Surrogate-model predictions

* Fm3̄m TiN(100) on I4₁/a CaZnF₄(112): ML-predicted r2SCAN+rVV10 (remark: this method failed a lab check: work of separation) work of separation 1.14 J/m^2
* I4/mmm Mn₂Au(001) on P3₂21 SiO₂(011̄1): ML-predicted r2SCAN+rVV10 (remark: this method failed a lab check: work of separation) work of separation 2.07 J/m^2
* P3̄m1 Ta₂C(0001) on P6₃/mmc AuSn(0001): ML-predicted r2SCAN+rVV10 work of separation 3.52 J/m^2
* R32 Ni₃Se₂(101̄1) on Fddd TiGe₂(001): ML-predicted r2SCAN+rVV10 work of separation 1.83 J/m^2
* Fm3̄m YSb(100) on Imm2 Cu₂GeTe₃(010): ML-predicted r2SCAN+rVV10 work of separation 0.71 J/m^2
* Fd-3m Ge(100) on Cmc21 Sr2Nb2O7(010): ML-predicted r2SCAN+rVV10 work of separation 0.5 J/m^2
* Pm-3m MgAg(110) on P63/mmc Hf(10-10): ML-predicted r2SCAN+rVV10 work of separation 2.5 J/m^2
* I4/mcm W2B(211) on Pm-3m LaMg(100): ML-predicted r2SCAN+rVV10 work of separation 3.24 J/m^2
* P6₃/mmc NiAs(101̄1) on Pnma GeSe(100): ML-predicted r2SCAN+rVV10 (remark: this method failed a lab check: work of separation) work of separation 1.12 J/m^2
* V-ended V₃Si(001) (A15 structure)/Sc(0001) interface: ML-predicted r2SCAN+rVV10 (remark: this method has passed no lab check, and failed one on pairs that react) work of separation 3.48 J/m^2
* Fm3̄m TbTe(100) on F4̄3m YNiBi(100): ML-predicted r2SCAN+rVV10 (remark: this method failed a lab check: work of separation) work of separation 1.58 J/m^2
* Fd3̄m LuIr₂(100) on I4̄2m Cu₂WS₄(001): ML-predicted r2SCAN+rVV10 (remark: this method failed a lab check: work of separation) work of separation 1.86 J/m^2
* I4̄ Zr₃Te(110) on Pm3̄m RbGeI₃(100): ML-predicted r2SCAN+rVV10 (remark: this method failed a lab check: work of separation) work of separation 1.84 J/m^2
* Fm-3m Ni(100) on P6/mmm AlB2(0001): ML-predicted r2SCAN+rVV10 work of separation 5.22 J/m^2
* Fm3̄m Co₂MnGa(100) on Pnma LaAsTe(101): ML-predicted r2SCAN+rVV10 (remark: this method failed a lab check: work of separation) work of separation 1.83 J/m^2
* P6₃/mmc Hf(0001) on R3̄m CdCl₂(0001): ML-predicted r2SCAN+rVV10 (remark: this method failed a lab check: work of separation) work of separation 1.81 J/m^2
* MoC(101̄1) (tungsten carbide structure)/AgMg(110) interface: ML-predicted r2SCAN+rVV10 (remark: this method has passed no lab check, and failed one on pairs that react) work of separation 2.46 J/m^2
* Pnma CsPbBr₃(010) on Pna2₁ MgGeN₂(010): ML-predicted r2SCAN+rVV10 work of separation 0.67 J/m^2
* Immm CsS(101) on P4/nmm LaOF(101): ML-predicted r2SCAN+rVV10 work of separation 0.28 J/m^2
* Pnnm PtO₂(100) on Pm3̄m RbAu(110): ML-predicted r2SCAN+rVV10 work of separation 1.44 J/m^2
* P6₃/mmc Ti₂AlC(0001) on P4/mmm Sr₂Nb₅O₉(001): ML-predicted r2SCAN+rVV10 work of separation 2.51 J/m^2
* I4/mcm Ta2B(001) on Imm2 Cu2SnTe3(010): ML-predicted r2SCAN+rVV10 work of separation 2.53 J/m^2
* P6/mmm LaZn₅(112̄1) on Fm3̄m Ni(100): ML-predicted r2SCAN+rVV10 work of separation 3.63 J/m^2
* F4̄3m CdS(110) on P4̄m2 AlInAs₂(112) [zincblende (110)]: ML-predicted r2SCAN+rVV10 work of separation 1.42 J/m^2
* NiSi(111) (MnP structure)/Pt(111) interface: ML-predicted r2SCAN+rVV10 (remark: this method has passed no lab check, and failed one on pairs that react) work of separation 4.1 J/m^2
* P6/mmm LaZn₅(0001) on P4/nmm PaAs₂(001): ML-predicted r2SCAN+rVV10 work of separation 1.6 J/m^2
* Fm3̄m TaC(100) on Cmcm ZrSi(010): ML-predicted r2SCAN+rVV10 work of separation 1.8 J/m^2
* I4/mmm La2BiO2(103) on R-3m TlBiTe2(0001): ML-predicted r2SCAN+rVV10 (remark: this method failed a lab check: work of separation) work of separation 0.41 J/m^2
* Pm3̄m LaMg(111) on P6/mmm YCu₅(101̄0): ML-predicted r2SCAN+rVV10 work of separation 2.46 J/m^2
* R3̄ MgPdF₆(011̄2) on Fd3̄m C(110): ML-predicted r2SCAN+rVV10 work of separation 1.4 J/m^2
* R-3m PtTe(0001) on Pm-3m MgAu(111): ML-predicted r2SCAN+rVV10 work of separation 1.08 J/m^2
* P4̄3n Ag₃PO₄(110) on Fm3̄m KCl(110): ML-predicted r2SCAN+rVV10 work of separation 0.71 J/m^2